Predictions of a model fitted to DFT for materials that may not exist (not calculations).

We ran ML-r²SCAN+rVV10 with HSE06 band edges on R-3m PdCoO2(01-12) on P-31m Li2ZrF6(10-10) (remark: this method failed a lab check) and found that its n-type Schottky barrier is 3.18 eV.

We ran ML-r²SCAN+rVV10 with HSE06 band edges on P4/nmm NaMgAs(101) on I-42d CuInSe2(110) and found that its valence band lineup (film measured from the substrate) is 0.17 eV.

When (Tb,U)O_x-inserted amorphous SiO₂/HfO₂ (inserted cations: 75% Tb, 25% U) is calculated with ML-r2SCAN meta-GGA (remark: a learned potential made the glass; this method failed a lab check; the HfO2 is largely crystalline), the gate threshold voltage shift is -0.281 V.

When a Bi₃Se₄ (0001)/ZnGa₂O₄ (100) stack is calculated with ML-r²SCAN+rVV10 (remark: this method failed a lab check), the work of separation per unit area is 0.75 J/m².

We ran ML-r2SCAN meta-GGA on Ba2Al3Ge (Pmm2) and found that its estimated energy gap is 0.00 eV.

We ran ML-r²SCAN+rVV10 with HSE06 band edges on a film of V₃Sb (111) on PbS (110) (remark: this method failed a lab check) and found that its n-type Schottky barrier is -0.07 eV.

When calcium pyrotantalate (P1̄, no. 2) is calculated with ML-HSE06 hybrid DFT, the clamped-ion dielectric permittivity ε(∞) is 3.35.

We ran ML-r²SCAN+rVV10 with HSE06 band edges on the NiAl (110)/ML BiOCl contact (remark: this method failed a lab check) and found that its n-type Schottky barrier is -0.01 eV.

We ran ML-r2SCAN meta-GGA on the LaTi₇Ta₈Nb₁₆(013̄) surface (P1̄, no. 2) and found that its surface energy γ is 2.06 J/m².

When Ba₂CdS₃ (Pnma, no. 62) is calculated with ML-r²SCAN+rVV10, the conduction-band effective mass is 0.46 mₑ.

When amorphous Mo53Si47 oxynitride with 10% N is calculated with ML-r²SCAN+rVV10 (remark: a learned potential made the glass), the Young's modulus E is 62 GPa.

We ran ML-r2SCAN meta-GGA on ScAl7N8 (Cm) and found that its average linear thermal expansion coefficient at 300 K is 3.1 ppm/K.

When SrLaLiSeS₂ (Cmcm, no. 63) is calculated with ML-r²SCAN+rVV10, the conduction-band effective mass is 0.65 mₑ.

We ran ML-r2SCAN meta-GGA on Y₇Mg₇Si₅Pd₅ (P6̄m2, no. 187) and found that its estimated energy gap is 0.00 eV.

When Ta3Ru on amorphous Al2O3 is calculated with ML-r2SCAN meta-GGA (remark: a learned potential made the glass; this method failed a lab check), the eWF is 3.91 eV.

When Al on Si's site in Sr3Ta6Si4O26 (P-62m) is calculated with ML-r²SCAN with HSE06 band edges (remark: further charges may be stable), the acceptor ionization energy (-1/0) is 1.26 eV.

When glassy Ge–Sb–Te (7 at.% Ge, 31 at.% Sb and 62 at.% Te) is calculated with ML-r²SCAN+rVV10 (remark: a learned potential made the glass), the Young's modulus E is 20.8 GPa.

When O on P's site in BaPt2P3 (P21/c) (in the growth that favours it most) is calculated with ML-r²SCAN with HSE06 band edges (remark: further charges may be stable), the midgap formation energy is 2.34 eV.

We ran ML-RPBE on the (01-12) surface of Th3CO2 (P-3m1) and found that its DFT (RPBE) adsorption energy for H* is -0.56 eV.

We ran ML-HSE06 hybrid DFT on the Sr₂BiScO₆(100) surface (Fm3̄m, no. 225) (from the bulk band edges) and found that its ionisation energy is 5.91 eV.

When Ca2Al19Pd7Rh (P1) is calculated with ML-r2SCAN meta-GGA, the unscreened plasma frequency is 3.84 eV.

We ran ML-r2SCAN meta-GGA on Cu2ZrSn (Fm-3m) and found that its unscreened plasma frequency is 4.34 eV.

When Ti in Cu at 750 K is calculated with ML-r2SCAN meta-GGA, the ΔG_seg at grain boundaries is -0.43 eV.

When amorphous Cu88Si12 oxide is calculated with ML-r²SCAN with HSE06's shift (remark: a learned potential made the glass; this method failed a lab check), the estimated band gap energy by the Tauc method is 3.32 eV.